Estimates, from a fitted model

# ML-estimated bulk modulus [GPa]; ML-estimated volume per atom [Å³]
Ti₆AlGeC₄ is 166 12.4
Gd₀.₈Y₀.₂Pd₃B₀.₃₅ is 149 16.3
CaTbBi is 47.5 30
CsEuFe₄P₄ is 58 18.5
WNi is 271 13.2
CdICl is 20.1 30
Au₃C₂ is 95 16.0
LaFe₄Si₁₂ is 149 13.9